Estimates, from a fitted model

# ML-estimated bulk modulus B [GPa]; ML-estimated formation enthalpy per atom [eV/atom]; ML-estimated modulus of rigidity [GPa]; ML-estimated average atomic volume [Å³ per atom]; ML-estimated thermal conductivity [W/(m K)]
Sr(CoAs₃)₄ is 120 -0.36 74 17.39 3.4
HfSc₉TiRh₃O₂₂ is 180 -3.21 76 11.30 3.0
Ti₀.₇₁Zr₀.₂₉ is 100 -0.03 38 19.27 16
Ba₂RuClO₆ is 58 -1.82 24 16.35 1.5
Co₁.₅₆Al₁.₄₄O₄ is 190 -2.44 90 9.55 7.6
Zr₀.₉₄Sc₀.₀₆TiInC is 130 -0.76 90 16.43 30
HfIn₃ is 80 -0.23 50 22.1 50
CoW2Te6 is 36 -0.14 18 25.4 2.6